Note: every value here is a machine-learned estimate of the named method's result; none was calculated or measured. Some random noise has been added.

At the ML-DFT (r2SCAN) level, the relaxed interfacial work of separation for Ag(111) in contact with B-terminated VB2(0001) across an interface containing hydrogen impurities at 1.3e15 cm⁻² (remark: not checked against measurements) is 0.34 J/m^2.
In the ML-r2SCAN+rVV10 description of tetragonal zirconia-type HfO2(101) coated with Pt(111), with aluminum at a coverage of 0.57 ML at the boundary (remark: this method failed a lab check: a work of adhesion's change between two substrates), the work of adhesion (energy per area to part the interface into relaxed surfaces, leaving the impurity where the energy is lower) is 1.9 J/m^2.
Evaluating the relaxed film-substrate work of separation for a film of Ir(001) on Ta2O5(110) with carbon at a dose of 1.2e15 cm^-2 at the interface (remark: this method failed a lab check: a work of adhesion's change between two substrates) with ML-r2SCAN+rVV10 gives 1.08 J/m^2.
Note that the ML-r2SCAN+rVV10 relaxed separation work (lower of the values for leaving the impurity on the film or on the substrate) for an overlayer of Bi(0001) on MoSi2(110) with chlorine at a coverage of 0.43 ML at the buried interface (remark: this method has passed no lab check, and failed one on pairs that react) is 0.5 J/m^2.
Modelling Cr(110)/MgO(001) with an amount of sulfur equivalent to 0.42 ML between film and substrate (remark: not checked against measurements) with ML-DFT (r2SCAN), one finds that the relaxed work of separation (impurity left on the energetically preferred surface) is 0.3 J/m^2.
Evaluating the work of separation (relaxed separated slabs minus the joined interface, per unit area, with the impurity on its preferred side) for an interface holding 12.4 atoms/nm² of silicon between TiAl(101) and BeAl2O4(101) (remark: not checked against measurements) with ML-DFT (r2SCAN) gives 0.7 J/m^2.
The relaxed work of adhesion that ML-r2SCAN+rVV10 assigns to the Re(0001)/MoSi2(001) junction incorporating 13.3 atoms/nm² of sulfur (remark: this method has passed no lab check, and failed one on pairs that react) is 1.6 J/m^2.
For the work of separation for Ta(110) deposited over a sheet density of 2.8e14 carbon atoms per cm² on ZrO2-terminated BaZrO3(001) (remark: not checked against measurements), the ML-DFT (r2SCAN) value is 1.5 J/m^2.
Turning to Sn(100) deposited over 4.7 atoms of carbon per square nanometre on MoO2(010) (remark: this method has passed no lab check, and failed one on pairs that react), the ML-r2SCAN+rVV10 relaxed separation work amounts to 0.5 J/m^2.
When Cu(111)/Sr-terminated SrMoO3(001) with 5.1 hydrogen atoms per square nanometre between film and substrate (remark: this method has passed no lab check, and failed one on pairs that react) is treated with ML-r2SCAN+rVV10, the interfacial work of separation is about 1.23 J/m^2.
